Calculated results with some random noise added

When the C–La complex (CO–LaHf) in monoclinic HfO₂ is calculated with approximate HSE (remark: the host may rearrange around C_O–La_Hf(+5); C_O–La_Hf(+5) may not be converged), the charge-state transition level (+5/+3) referenced to the VBM is 2.54 eV.